Estimates, from a fitted model

ML-estimated volume per atom [Å³]:
KSi2Pd4 | 17.5
KH4C7N3O | 11.4
Na2Cd0.8Si0.2Sn | 27
Na2K2SiO4 | 14.8
Cu3As0.5Sb0.5S4 | 19.0
Cd3C2N4Cl2 (No. 29) | 16.5
Sn2Sb2Te5 | 32
Pd2CdSr2 (No. 71) | 25
SrCeY6Cu6O18 | 12.2
As2B2CuH6O12 | 9.7
CaGe4Ag9 | 18.1
IrTa3 | 16.8
V2AlRb2KO8 | 16.4
As3ClO4 | 17.5
Mg2K2P3NO9 | 13.1
Fe3Bi5Cl12 | 26
VNaH2SO3 | 13.2
Rb6Nb8Sb5Se35 | 29
LiEu3GeBr3O4 | 20
MnSc2Ba8F24 | 15.8
PPt5O | 14.4
Ni17Zr2 | 12.0
Cu3PS3 | 17.5
Dy2Se0.5S0.5O2 | 16.8